We used a machine-learned model to estimate what the named method would give for every value below; these are not calculations or measurements. Some random noise has been added.

As for the defect in silicon made by adding a single Mo interstitial to the vacancy-dopant cluster Ge2V, the incremental binding energy (separate cluster and interstitial minus the combined complex, all neutral) with ML-predicted HSE06 comes out at 2.8 eV.
Note on a dopant-vacancy complex of composition TeV in silicon with an interstitial B atom attached (remark: all defects neutral): interstitial trapping energy with ML-predicted HSE06 is 5.90 eV.
For the 1NN complex of substitutional B on the Si site with one Sr atom in place of a host Ge atom in SiGe, ordered as zinc blende (the real alloy is random), the ML-predicted HSE06 binding energy (neutral pair relative to its separate neutral parts, positive if bound) is 0.7 eV.
For the segregation energy (minimum dopant energy over interface sites minus its energy within the semiconductor) of Bi substituting for Si at the interface of Hf5Ge3 (Mn5Si3 type) on Si(111) (remark: an idealized interface), ML-predicted r2SCAN yields -1.24 eV.
Applied to a layer of Ag(111) on a substrate of α-cristobalite-type SiO2(101) with 13.5 atoms of B per square nanometre sandwiched between them (remark: not checked against measurements), ML-predicted r2SCAN gives the relaxed work of adhesion as 0.01 J/m².
Estimated total binding energy for the In2Bi2V cluster in Ge (Fd-3m) (remark: all defects neutral) (ML-predicted HSE06): about 5.1 eV.
With ML-predicted r2SCAN, the interface segregation energy for Sn substituting for Si at the interface between amorphous Ta0.7Ga0.3O2.2 and Si(001) (remark: an idealized interface; a learned potential made the glass) is -0.2 eV.
For reference, the ML-predicted HSE06 pair stabilization energy (energy saved by combining two neutral defects into a neutral complex) for the Te_O substitutional defect next to substitutional Pd on the Sn site in litharge-type SnO is 1.57 eV.
The ML-predicted HSE06 pair binding strength (energy by which the neutral pair lies below its separate neutral constituents) for the nearest-neighbour configuration of one Pt atom in place of a host Ca atom and the F monovacancy in fluorite CaF2 is about 0.9 eV.
For the Cu3Au(111)/rock salt-type SrO(001) interface with 13.6 atoms/nm² of O (remark: this method failed a lab check: a work of adhesion's change between two substrates), we find the ML-predicted r2SCAN+rVV10 film-substrate work of separation (including relaxation, with the impurity remaining on the surface where it is more stable) to be about 1.20 J/m².
Here the pair dissociation energy (energy needed to split the neutral pair into isolated neutral defects) for the N-on-O substitution immediately neighbouring an interstitial F atom in Sc2O3 (Ia-3) is given by ML-predicted HSE06 as 0.3 eV.
The ML-predicted HSE06 prediction for the neutral complex binding energy of a single Cu interstitial with Nb occupying one Cu site as its nearest neighbour in cuprite Cu2O is 1.3 eV.
Method: ML-predicted HSE06; property: binding energy (separated minus paired, all defects neutral); structure: C occupying one P site immediately neighbouring a single Sb atom replacing P in zinc-blende InP; value: 0.3 eV.
Here the interfacial segregation energy for the B_i defect sitting between the GdSi (FeB type) film and the Si(110) surface (remark: an idealized interface) is given by ML-predicted r2SCAN as about -4.2 eV.
